Ca₄OF₆ (P6₃mc); ML-r2SCAN + SOC; spin-orbit-induced spin splitting in the conduction band: 0 meV
Li₈PdS₆ (Pmn2₁); ML-r2SCAN shifted to the HSE06 gap; refractive index for 589 nm light polarised parallel to the c-axis: 2.6